LaZnSn intermetallic (space group P63/mmc) was studied in ML-r2SCAN, where its zero point energy equals 21.5 meV/atom.

Within ML-HSE06+SOC, the HgxZn1−xS (x = 0.3125)/Hg0.3125Zn0.6875S0.875Se0.125 heterojunction (substrate: Al0.1875Ga0.8125P(001)) is found to have a predicted second layer's gap of 1.95 eV.

Within ML-r2SCAN+rVV10 with HSE06 band edges, Ce replacing Cd in ordered CdTe0.75Se0.25 (space group P-43m) (in the growth limit that most favours this defect) (remark: further charges may be stable) is found to have a formation energy with Fermi level at valence band top (charge +2) of 0.77 eV.

Within ML-HSE06, a (001)-oriented surface of iron monotelluride (FeTe) (space group Cmme) (from the bulk band edges) is found to have an electron affinity of 3.96 eV.